Rough figures, taken from calculations and perturbed at random

Compound & Symmetry & System & Theory & Remark & Result \\
\hline
corundum (Al$_{2}$O$_{3}$) & - & Y-for-Al substitution neighboring an Y-for-Al substitution & approximate HSE06 hybrid DFT & - & binding energy of the complex (> 0 is attractive) for Y$_{\mathrm{Al}}^{•}$ + Y$_{\mathrm{Al}}^{•}$ → (Y$_{\mathrm{Al}}$-Y$_{\mathrm{Al}}$)$^{••}$ 0.38 eV \\
o-HfO$_{2}$ & Pca2$_{1}$, orthorhombic & Si-for-Hf substitution neighboring a N-for-O substitution & approximate HSE06 hybrid DFT & - & binding energy of the complex (> 0 is attractive) for N$_{\mathrm{O}}^{•••}$ + Si$_{\mathrm{Hf}}^{×}$ → (N$_{\mathrm{O}}$-Si$_{\mathrm{Hf}}$)$^{•••}$ 2.32 eV \\
diamond cubic Si & Fd-3m & C on Si's site next to interstitial H & approximate HSE06 hybrid DFT & - & binding energy of the complex (> 0 is attractive) for C$_{\mathrm{Si}}^{×}$ + H$_{\mathrm{i}}^{•}$ → (C$_{\mathrm{Si}}$-H$_{\mathrm{i}}$)$^{•}$ 0.64 eV \\
HfZrO$_{4}$ & Pc, monoclinic & W-for-Hf substitution neighboring an Al-for-Hf substitution, an ordered alloy & approximate HSE06 hybrid DFT & - & binding energy of the complex (> 0 is attractive) for Al$_{\mathrm{Hf}}^{×}$ + W$_{\mathrm{Hf}}^{••}$ → (Al$_{\mathrm{Hf}}$-W$_{\mathrm{Hf}}$)$^{••}$ 0.18 eV \\
α-quartz SiO$_{2}$ & P3$_{2}$21, trigonal & O interstitial neighboring an O interstitial & approximate HSE06 hybrid DFT & - & binding energy of the complex (> 0 is attractive) for O$_{\mathrm{i}}$′ + O$_{\mathrm{i}}$′ → (O$_{\mathrm{i}}$-O$_{\mathrm{i}}$)′′ 0.73 eV \\
β-Ga$_{2}$O$_{3}$ & C2/m, monoclinic & Sn-for-Ga substitution neighboring a Sn-for-Ga substitution & approximate HSE06 hybrid DFT & - & binding energy of the complex (> 0 is attractive) for Sn$_{\mathrm{Ga}}^{•}$ + Sn$_{\mathrm{Ga}}^{•}$ → (Sn$_{\mathrm{Ga}}$-Sn$_{\mathrm{Ga}}$)$^{••}$ -0.87 eV \\
InGaZnO$_{4}$ & P2/m, monoclinic & interstitial F neighboring a F-for-O substitution, an ordered alloy & approximate HSE06 hybrid DFT & F_i can rearrange into a lower defect & binding energy of the complex (> 0 is attractive) for F$_{\mathrm{O}}^{•}$ + F$_{\mathrm{i}}^{×}$ → (F$_{\mathrm{O}}$-F$_{\mathrm{i}}$)$^{•}$ 0.88 eV \\
monoclinic ZrO$_{2}$ & - & missing Zr atom neighboring a Hf-for-Zr substitution & approximate HSE06 hybrid DFT & the host may rearrange around Hf_Zr–v_Zr(0); Hf_Zr–v_Zr can rearrange into a lower defect; the host may rearrange around v_Zr(0); v_Zr can rearrange into a lower defect & binding energy of the complex (> 0 is attractive) for Hf$_{\mathrm{Zr}}^{×}$ + v$_{\mathrm{Zr}}^{×}$ → (Hf$_{\mathrm{Zr}}$-v$_{\mathrm{Zr}}$)$^{×}$ -0.23 eV \\
alpha-quartz GeO$_{2}$ & P3$_{1}$21, trigonal & missing O atom neighboring a N-for-O substitution & approximate HSE06 hybrid DFT & N_O–v_O(+2) has rearranged away from the named sites; a lower state of N_O–v_O(+2) may be missing & binding energy of the complex (> 0 is attractive) for N$_{\mathrm{O}}^{×}$ + v$_{\mathrm{O}}^{••}$ → (N$_{\mathrm{O}}$-v$_{\mathrm{O}}$)$^{••}$ 0.11 eV \\
4H-SiC & - & Ga-for-Si substitution neighboring a Cl-for-C substitution & approximate HSE06 hybrid DFT & - & binding energy of the complex (> 0 is attractive) for Cl$_{\mathrm{C}}^{×}$ + Ga$_{\mathrm{Si}}$′ → (Cl$_{\mathrm{C}}$-Ga$_{\mathrm{Si}}$)′ 0.95 eV \\
zinc-blende GaAs & F-43m, cubic & Se-for-As substitution neighboring a N-for-As substitution & approximate HSE06 hybrid DFT & - & binding energy of the complex (> 0 is attractive) for N$_{\mathrm{As}}^{×}$ + Se$_{\mathrm{As}}^{•}$ → (N$_{\mathrm{As}}$-Se$_{\mathrm{As}}$)$^{•}$ 0.48 eV \\
diamond-cubic Ge & Fd-3m & Si on Ge's site next to interstitial Li & approximate HSE06 hybrid DFT & - & binding energy of the complex (> 0 is attractive) for Si$_{\mathrm{Ge}}^{×}$ + Li$_{\mathrm{i}}^{•}$ → (Si$_{\mathrm{Ge}}$-Li$_{\mathrm{i}}$)$^{•}$ -0.28 eV \\
zinc-blende ZnSe & F-43m & Al on Zn's site next to N on Se's site & approximate HSE06 hybrid DFT & - & binding energy of the complex (> 0 is attractive) for Al$_{\mathrm{Zn}}^{•}$ + N$_{\mathrm{Se}}$′ → (Al$_{\mathrm{Zn}}$-N$_{\mathrm{Se}}$)$^{×}$ 0.87 eV \\
bixbyite In$_{2}$O$_{3}$ & Ia-3, cubic & F-for-O substitution neighboring a C-for-O substitution & approximate HSE06 hybrid DFT & C_O–F_O(+7) may not be converged; C_O(+6) may not be converged & binding energy of the complex (> 0 is attractive) for Fermi level at the host's own trapped hole's level -1.74 eV \\